Surrogate-model predictions

compound & functional & remark & work of separation W_sep [J/m2] \\
\hline
silver(111) [Fm-3m] on top of copper indium sulfide (110) [I-42d] & ML-estimated r2SCAN+rVV10 & this method failed a lab check: work of separation & 1.1 \\
hafnium digermanide (021) [Cmcm] on top of hexaindium heptasulfide (100) [P21/m] & ML-estimated r2SCAN+rVV10 & this method failed a lab check: work of separation & 1.4 \\
NdPt2(110) [Fd-3m] on top of lanthanum aluminate (11-20) [R-3c] & ML-estimated r2SCAN+rVV10 & this method failed a lab check: work of separation & 2.1 \\
Pm-3m SrMg(110) on P-6m2 TaN(10-10) & ML-estimated r2SCAN+rVV10 & - & 1.9 \\
Pnma YF3(010) on F-43m AlSb(110) & ML-estimated r2SCAN+rVV10 & - & 0.5 \\
Ca3PN(110) [Pm-3m] on top of scandium(III) telluride (001) [Fddd] & ML-estimated r2SCAN+rVV10 & - & 1.2 \\
LaRh2(110) [Fd-3m] on top of boron phosphide (110) [F-43m] & ML-estimated r2SCAN+rVV10 & this method failed a lab check: work of separation & 2.9 \\
Cmcm ZrSi2(001) on I-42d AgGaTe2(110) & ML-estimated r2SCAN+rVV10 & this method failed a lab check: work of separation & 1.1 \\
I4/mmm TiGa3(001) on Fd-3m ZrW2(110) & ML-estimated r2SCAN+rVV10 & - & 4 \\
copper(111) [Fm-3m] on top of iridium oxide (100) [P42/mnm] & ML-estimated r2SCAN+rVV10 & - & 2.6 \\
hafnium pentatelluride (010) [Cmcm] on top of praseodymium oxytelluride (101) [I4/mmm] & ML-estimated r2SCAN+rVV10 & this method failed a lab check: work of separation & 0.5 \\
Gd2BiO2(001) [I4/mmm] on top of VIr3(100) [Pm-3m] & ML-estimated r2SCAN+rVV10 & - & 4.1 \\
CuAl(001) [C2/m] on top of LaMg(100) [Pm-3m] & ML-estimated r2SCAN+rVV10 & - & 2.7 \\
aluminum(100) [Fm-3m] on top of MnPd(101) [P4/mmm] & ML-estimated r2SCAN+rVV10 & - & 3.3 \\
CuZn(110) on top of barium fluoride (110) & ML-estimated r2SCAN+rVV10 & this method failed a lab check: a work of adhesion's change between two substrates & 0.4 \\
I4/mmm Rb2HgO2(001) on Fm-3m AgCl(100) & ML-estimated r2SCAN+rVV10 & - & 0.3 \\
R-3m Bi(0001) on Pnma BaI2(001) & ML-estimated r2SCAN+rVV10 & this method failed a lab check: work of separation & 0.3 \\
barium tungstate (101) [I41/a] on top of phosphorus(010) [Cmce] & ML-estimated r2SCAN+rVV10 & - & 0.3 \\
LuPd(111) [Pm-3m] on top of RbDyS2(0001) [R-3m] & ML-estimated r2SCAN+rVV10 & this method failed a lab check: work of separation & 0.4 \\
ScRh3(110) [Pm-3m] on top of gallium arsenide (110) [F-43m] & ML-estimated r2SCAN+rVV10 & this method failed a lab check: work of separation & 3.1 \\
Fddd TiSi2(001) on Pm-3m ScPd3(100) & ML-estimated r2SCAN+rVV10 & - & 3.7 \\
P6/mmm SrAg5(0001) on Pm-3m Ti3AlC(111) & ML-estimated r2SCAN+rVV10 & - & 2.7 \\
calcium molybdate (112) [I41/a] on top of calcium pyrovanadate (101) [P-1] & ML-estimated r2SCAN+rVV10 & - & 0.8 \\
pentavanadium trisilicide (100) [I4/mcm] on top of trivanadium silicide (100) [Pm-3n] & ML-estimated r2SCAN+rVV10 & - & 5.1 \\